Predictions of a model fitted to DFT for possibly hypothetical materials (not simulated directly).

Q: What does ML-r²SCAN give for ZrO2 covered by Cu3Mo (remark: a learned potential made the glass)?
A: The work of separation with slabs frozen at the interface geometry is 1.38 J/m2.

Q: What does ML-r²SCAN give for SiO2 covered by NiCr (remark: a learned potential made the glass)?
A: The work of separation with slabs frozen at the interface geometry is 0.91 J/m2.

Task: estimate the ML-r²SCAN result for HfO2 covered by AuTl (remark: a learned potential made the glass).
Answer: work of separation with slabs frozen at the interface geometry 0.34 J/m2

Q: What does ML-r²SCAN give for ZrO2 covered by Sn3Zr (remark: a learned potential made the glass)?
A: The work of separation with slabs frozen at the interface geometry is 1.12 J/m2.